Machine-learning estimates, not calculations

{"compound": "Ru", "space_group": "P63/mmc", "system": "Hf on the Ru site paired with a Ru vacancy, hcp", "method": "ML-r2SCAN", "long-range migration barrier [eV]": 2.54}
{"compound": "zinc-blende CdTe", "system": "C interstitial, q = +2", "method": "ML-estimated r2SCAN", "migration barrier [eV]": 0.77}
{"compound": "bixbyite In2O3", "system": "Co_i-O_i pair", "method": "ML-predicted HSE06", "remark": "shallow levels aren't counted", "location of ε(+1/0) above the valence band edge [eV]": 1.97}
{"compound": "α-quartz SiO2", "system": "nearest-neighbour configuration of As at a site normally held by Si and Li at an interstitial site", "method": "surrogate HSE06", "remark": "shallow levels aren't counted", "position of the +1/0 level above the VBM [eV]": 2.85}
{"compound": "silicon", "system": "interstitial Cr next to interstitial H", "method": "ML-HSE06", "remark": "shallow levels aren't counted", "thermodynamic charge transition level (+1/0) from the valence band [eV]": 0.24}
{"compound": "zinc-blende GaAs", "system": "single Se atom replacing As and the Fe-on-Ga substitution on neighbouring sites", "method": "surrogate HSE06", "binding energy of the neutral pair [eV]": 1.47}
{"compound": "beta-Ga2O3", "space_group": "C2/m", "system": "I on O's site next to interstitial Li", "method": "estimated HSE06", "binding energy (positive if they attract) (I_O(+1) + Li_i(+1) → I_O–Li_i(+2)) [eV]": -0.24}
{"compound": "baddeleyite (ZrO2)", "system": "nearest-neighbor pair of Si substituting for Zr and Fe replacing a Zr atom", "method": "surrogate HSE06", "equilibrium binding energy at mid-gap [eV]": 0.28}
{"compound": "periclase (MgO)", "system": "B replacing a Mg atom paired with Re replacing a Mg atom", "method": "estimated HSE06", "pair binding energy at total charge +1 [eV]": 0.91}
{"compound": "2H-WS2", "space_group": "P63/mmc", "system": "interstitial copper beside strontium substituting for tungsten", "method": "ML-predicted HSE06", "remark": "shallow levels aren't counted", "transition level above valence band (0/-1) [eV]": 0.33}
{"compound": "monoclinic HfO2", "space_group": "P21/c", "system": "V_Hf-Co_i complex", "method": "ML-HSE06", "remark": "shallow levels aren't counted", "transition level above valence band (+1/0) [eV]": 1.67}
{"compound": "4H-SiC", "system": "C on Si's site next to interstitial Na", "method": "estimated HSE06", "binding energy in the neutral charge state [eV]": 0.41}
{"compound": "TiO2", "space_group": "P42/mnm", "system": "Si migration by the interstitial mechanism, rutile, charge +2", "method": "estimated HSE06", "long-range migration barrier [eV]": 1.14}
{"compound": "rutile GeO2", "system": "S_O–V_O complex with charge +2", "method": "estimated HSE06", "migration barrier [eV]": 2.56}
{"compound": "zinc-blende ZnSe", "system": "Mo_i in charge state +1", "method": "ML-estimated r2SCAN", "diffusion barrier [eV]": 0.88}
{"compound": "InGaZnO4", "space_group": "P2/m", "system": "complex of Nb occupying one Ga site and substitutional Fe on the Ga site at nearest-neighbour separation, an ordered alloy", "method": "ML-estimated HSE06", "remark": "shallow levels aren't counted", "position of the +2/+1 level above the VBM [eV]": 1.89}
{"compound": "ZnO", "system": "interstitial vanadium paired with an oxygen vacancy defect", "method": "ML-predicted HSE", "remark": "shallow levels aren't counted", "triple donor level (3+/2+) above E_v [eV]": 1.16}
{"compound": "SiGe, ordered as zinc blende (the real alloy is random)", "system": "Cu substituting for Si next to a Sn_Ge substitution", "method": "ML-predicted HSE06", "E_B (neutral) [eV]": 0.21}
{"compound": "diamond-cubic Ge", "space_group": "Fd-3m", "system": "antimony on the germanium site next to a Cr_i interstitial", "method": "estimated HSE06", "remark": "shallow levels aren't counted", "transition level above valence band (+2/+1) [eV]": 0.38}
{"compound": "zinc-blende GaSb", "space_group": "F-43m", "system": "complex of antimony at a gallium site and a Na_i interstitial", "method": "ML-predicted HSE06", "binding energy, neutral complex from neutral partners [eV]": 0.3}
{"compound": "alpha-Al2O3", "system": "As on O's site next to interstitial Ni", "method": "estimated HSE06", "binding energy (positive if they attract) (Fermi level at the conduction band's bottom) [eV]": 0.56}
{"compound": "HfZrO4", "space_group": "Pc", "system": "vacancy of Zr next to a vacancy of Zr, an ordered alloy", "method": "estimated HSE06", "binding energy (positive if they attract) (v_Zr(-2) + v_Zr(-1) → v_Zr–v_Zr(-3)) [eV]": 1.25}
{"compound": "β-Si3N4", "system": "C on N's site next to Nb on Si's site", "method": "estimated HSE06", "remark": "shallow levels aren't counted", "location of ε(+1/0) above the valence band edge [eV]": 0.72}
{"compound": "rutile SnO2", "space_group": "P42/mnm", "system": "Si_Sn substitution paired with an yttrium atom occupying a tin site", "method": "estimated HSE06", "remark": "shallow levels aren't counted", "location of ε(+1/0) above the valence band edge [eV]": 0.57}